Note: every value here is a machine-learned estimate of the named method's result; none was calculated or measured. Some random noise has been added.

[ML-estimated r2SCAN] The relaxed work of separation (cost per unit area of detaching the film, with the impurity on the more favourable face) for an interface holding 1.33 ML of Si between Ba(110) and TiC(110) (rock salt structure) (remark: not checked against measurements) is 1.66 J/m2.
ML-estimated r2SCAN puts the relaxed separation work for Cu(001) on rock salt-type ZrN(001) with 0.69 ML of Zr between them (remark: not checked against measurements) at about 3.23 J/m².
Entry for the CuAu(101)/LiF(001) (rock salt structure) interface with 12.7 atoms/nm² of Cl (remark: not checked against measurements): ML-estimated r2SCAN relaxed separation work (lower of the values for leaving the impurity on the film or on the substrate) = about 0.1 J/m2.
Here the relaxed separation energy per unit area for Cr(110) deposited over 6.3 S atoms per square nanometre on MgO(001) (rock salt structure) (remark: not checked against measurements) is given by ML-estimated r2SCAN as 0.3 J/m2.
Modelling VN(110) (rock salt structure) covered first with O at a coverage of 1/2 ML and then with Cr(110) (remark: this method has passed no lab check, and failed one on pairs that react) with ML-estimated r2SCAN+rVV10, one finds that the interfacial work of separation is 1.8 J/m².
With ML-estimated r2SCAN+rVV10, the relaxed separation work for a film of Co(0001) on spinel-type MgGa2O4(001) with a sheet density of 1.0e15 N atoms per cm² at the interface (remark: this method failed a lab check: a work of adhesion's change between two substrates) is 0.38 J/m².
For Sb(0001) in contact with Nb-ended NbB2(0001) (aluminium diboride structure) across an interface containing Cl at 1 monolayer coverage (remark: this method has passed no lab check, and failed one on pairs that react), the relaxed adhesion energy (work per area to split the interface, minimized over which surface keeps the impurity) expected from ML-estimated r2SCAN+rVV10 is about 0.6 J/m2.
Next is the Ag(111)-on-C49-type TiSi2(001) interface carrying 8.4 Mg atoms per square nanometre (remark: not checked against measurements), where ML-estimated r2SCAN puts the film-substrate work of separation (including relaxation, with the impurity remaining on the surface where it is more stable) at 1.5 J/m².
For an interface holding B at a coverage of 1 ML between Au(111) and rock salt-type KCl(001) (remark: this method failed a lab check: a work of adhesion's change between two substrates), the ML-estimated r2SCAN+rVV10 relaxed separation work is about 0.40 J/m2.
The predicted work of adhesion (energy per area to part the interface into relaxed surfaces, leaving the impurity where the energy is lower) for a film of Re(0001) on Ta-ended CuAl2-type Ta2B(001) with S at an areal density of 5.0 nm^-2 at the interface (remark: not checked against measurements), using ML-estimated r2SCAN, is about 2.33 J/m2.
Checked the ML-estimated r2SCAN+rVV10 relaxed adhesion energy (work per area to split the interface, minimized over which surface keeps the impurity) for fluorite-type CeO2(111) covered first with B at a coverage of 0.38 ML and then with Ir(111) (remark: this method failed a lab check: a work of adhesion's change between two substrates) and got 2.41 J/m².
Density functional theory with ML-estimated r2SCAN+rVV10 puts the relaxed separation energy per unit area for Ni(001) deposited over S at a coverage of 2/3 ML on RuO2(110) (rutile structure) (remark: this method has passed no lab check, and failed one on pairs that react) at about 0.6 J/m².
Estimated interfacial work of separation (both surfaces relaxed, impurity retained by the one that binds it more strongly) for an overlayer of Cu(111) on SiO2(101) (α-cristobalite structure) with F at a dose of 8.6e14 cm^-2 at the buried interface (remark: not checked against measurements) (ML-estimated r2SCAN): 0.49 J/m2.
What does ML-estimated r2SCAN+rVV10 give for the work of separation (relaxed, with the impurity staying on whichever surface gives the lower energy) of the Al3Sc(111)/Ti-ended TiB2(0001) (aluminium diboride structure) boundary decorated with N at a coverage of 0.12 ML (remark: this method has passed no lab check, and failed one on pairs that react)? 3.5 J/m².
For the Rh(111)/TiO2(110) (rutile structure) boundary decorated with 13.1 atoms/nm² of O (remark: this method failed a lab check: a work of adhesion's change between two substrates), the interfacial work of separation expected from ML-estimated r2SCAN+rVV10 is 0.5 J/m2.
Entry for an interface holding a sheet density of 3.2e14 C atoms per cm² between Ta(110) and BaO-ended BaTiO3(001) (cubic perovskite structure) (remark: this method failed a lab check: a work of adhesion's change between two substrates): ML-estimated r2SCAN+rVV10 work of separation (relaxed separated slabs minus the joined interface, per unit area, with the impurity on its preferred side) = 0.9 J/m2.
Estimated relaxed film-substrate work of separation for W(110) on WO2(111) (tugarinovite structure) with S at a coverage of 2/3 ML trapped beneath the film (remark: not checked against measurements) (ML-estimated r2SCAN): 0.26 J/m2.
Note on Ni(001) deposited over 3.7 N atoms per square nanometre on rock salt-type TiN(001) (remark: not checked against measurements): work of adhesion (energy per area to part the interface into relaxed surfaces, leaving the impurity where the energy is lower) with ML-estimated r2SCAN is about 1.3 J/m2.
